Surrogate-model predictions

We ran surrogate r2SCAN+rVV10 on the orthorhombic IrGe(001)/CsCl-type PrMg(100) interface and found that its W_sep is 3.42 J m⁻².
We ran surrogate r2SCAN+rVV10 on Hf(0001) on MoSi2(001) (molybdenum disilicide structure) (remark: this method has passed no lab check, and failed one on pairs that react) and found that its W_sep is 4.25 J m⁻².
We ran surrogate r2SCAN+rVV10 on the rhombohedral Bi(0001)/cubic GaN(110) interface (remark: this method failed a lab check: work of separation) and found that its W_sep is 0.52 J m⁻².
When the tetragonal Ga2Te5(100)/wurtzite-stannite Cu2CdSiSe4(010) interface is calculated with surrogate r2SCAN+rVV10, the W_sep is 0.31 J m⁻².
When the cubic VN(100)/layered LiNbO2(0001) interface is calculated with surrogate r2SCAN+rVV10 (remark: this method failed a lab check: work of separation), the W_sep is 0.98 J m⁻².
We ran surrogate r2SCAN+rVV10 on the tetragonal Cu2CdSiTe4(001)/cation-ordered rock-salt Li3NbO4(100) interface and found that its W_sep is 0.47 J m⁻².
We ran surrogate r2SCAN+rVV10 on P63/mmc Os(0001) on R-3 MgPdF6(0001) (remark: this method failed a lab check: work of separation) and found that its W_sep is 3.54 J m⁻².
When the hexagonal PtSn(10-10)/cubic perovskite KMgH3(110) interface is calculated with surrogate r2SCAN+rVV10 (remark: this method failed a lab check: work of separation), the W_sep is 0.86 J m⁻².
When I4/mcm Mo2B(101) on Fm-3m Rh(111) is calculated with surrogate r2SCAN+rVV10, the W_sep is 5.17 J m⁻².
We ran surrogate r2SCAN+rVV10 on the body-centered cubic V(100)/hexagonal Hf(10-11) interface and found that its W_sep is 4.11 J m⁻².
When the CsCl-type TbMg(110)/B2 LiTl(110) interface is calculated with surrogate r2SCAN+rVV10, the W_sep is 1.44 J m⁻².
When Cmcm HfSi2(021) on R-3m BaGeF6(11-20) is calculated with surrogate r2SCAN+rVV10 (remark: this method failed a lab check: work of separation), the W_sep is 0.35 J m⁻².
When the B2 NdHg(100)/CuAu-I-type MnPt(001) interface is calculated with surrogate r2SCAN+rVV10, the W_sep is 2.9 J m⁻².
We ran surrogate r2SCAN+rVV10 on Fd-3m Ti2C(100) on F-43m HfPdSn(100) (remark: this method failed a lab check: work of separation) and found that its W_sep is 3.03 J m⁻².
We ran surrogate r2SCAN+rVV10 on the cubic LaRh2(110)/cubic ZrMo2(110) interface and found that its W_sep is 4.92 J m⁻².
When P4/mbm Mo3B2(100) on I-42d CdGeAs2(101) is calculated with surrogate r2SCAN+rVV10 (remark: this method failed a lab check: work of separation), the W_sep is 2.88 J m⁻².
We ran surrogate r2SCAN+rVV10 on the cubic PbF2(110)/tetragonal KGa3(112) interface and found that its W_sep is 0.53 J m⁻².
We ran surrogate r2SCAN+rVV10 on the cubic GeTe(100)/cubic ZnTe(100) interface and found that its W_sep is 0.62 J m⁻².
When the hexagonal Sr(10-11)/hexagonal Mg(0001) interface is calculated with surrogate r2SCAN+rVV10, the W_sep is 1.05 J m⁻².
We ran surrogate r2SCAN+rVV10 on the α-Co2Si(100)/orthorhombic Ca2Ge(001) interface (remark: this method failed a lab check: work of separation) and found that its W_sep is 2.24 J m⁻².
We ran surrogate r2SCAN+rVV10 on F-43m NiMnSb(100) on Fm-3m ErSb(100) and found that its W_sep is 2.58 J m⁻².
We ran surrogate r2SCAN+rVV10 on the tetragonal AlInAs2(112) [zincblende (110)]/tetragonal AlInP2(100) [zincblende (110)] interface and found that its W_sep is 1.93 J m⁻².
When Ti-terminated Ti2AlC(0001) covered by Rh(111) is calculated with surrogate r2SCAN+rVV10 (remark: this method has passed no lab check, and failed one on pairs that react), the W_sep is 6.13 J m⁻².
When TaB(101) covered by Sr(111) is calculated with surrogate r2SCAN+rVV10 (remark: this method has passed no lab check, and failed one on pairs that react), the W_sep is 1.92 J m⁻².
When the tetragonal AuI(001)/cubic Tl2PtCl6(100) interface is calculated with surrogate r2SCAN+rVV10, the W_sep is 0.17 J m⁻².
When the body-centered tetragonal Pa(101)/hexagonal ScB2(11-20) interface is calculated with surrogate r2SCAN+rVV10, the W_sep is 4.51 J m⁻².
We ran surrogate r2SCAN+rVV10 on P42/mnm TaO2(110) on P63/m Ti3Se4(11-20) and found that its W_sep is 0.6 J m⁻².
When the cubic RuAl(110)/hexagonal TiB2(10-12) interface is calculated with surrogate r2SCAN+rVV10, the W_sep is 4.29 J m⁻².
We ran surrogate r2SCAN+rVV10 on the CrB-type TaB(001)/hexagonal CaAgAs(10-10) interface (remark: this method failed a lab check: work of separation) and found that its W_sep is 2.35 J m⁻².
We ran surrogate r2SCAN+rVV10 on the rhombohedral Y6WO12(01-12)/monoclinic Ba3P14(010) interface and found that its W_sep is 1.12 J m⁻².
We ran surrogate r2SCAN+rVV10 on the bcc Cs(110)/B2 HoHg(100) interface and found that its W_sep is 0.78 J m⁻².
When Cmcm HfGe2(021) on P4/nmm ZrS(001) is calculated with surrogate r2SCAN+rVV10, the W_sep is 0.75 J m⁻².